Learned estimates of DFT results for possibly hypothetical materials

[ML-DFT-r2SCAN] Mn₂Pt₇Au₃ (Fmmm, no. 69), (Mn_Pt + Pt_Mn) defect complex, charge: 0: antisite pair formation energy (nearby sites) = 0.09 eV
[an ML model of a dielectric-dependent hybrid + spin-orbit coupling] SrGeO₃/SrSnO₃ interface, (001) orientation, at the in-plane lattice constant of LaAl₀.₇₅Sc₀.₂₅O₃ (remark: this method failed a lab check): VBM of the first layer relative to the second layer = 0.79 eV
[ML-r²SCAN+rVV10] Ba4SbAsTe (Pm), at 300 K: phonon thermal conductivity of the isotopically pure crystal = 0.95 W/m-K
[ML-DFT-r2SCAN] BiPdIrO6 (P42nm) (remark: without LO-TO splitting): highest-frequency Γ mode without LO–TO splitting = 662 cm⁻¹
[ML-r²SCAN+rVV10] Cs₂Hg₅SnTe₈ (P-42m, no. 111): formation energy = -0.42 eV atom⁻¹
[ML-DFT-r2SCAN] La₁₅GdO₂₄ (C2, no. 5), (421) facet: E_vac − E_VBM = 4.62 eV
[ML-DFT-r2SCAN] Ba2PtCu3Sn4 (P-4m2): ω_p = 4.68 eV
[ML-DFT-HSE06] Sr₅Zr₃Tl₄Se₄S₉ (I-42m, no. 121): ion-clamped dielectric constant = 6.04
[ML-DFT-HSE06] PrTe2O4 (I41/a) (remark: 4f levels left out): estimated energy band gap = 0.00 eV
[ML-r²SCAN+rVV10] Al3Sc(111) on Ga-ended Ti2GaC(0001) (211 MAX structure) (remark: this method failed a lab check): interfacial work of separation = 2.39 J/m²
[ML-r²SCAN+rVV10] 1L BiOI/Cu₃Au(111) interface: unrelaxed W_sep = 0.47 J/m²
[ML-DFT-r2SCAN] K2LiY2PaP2S12 (P21/c): m_h* = 3.9 m_e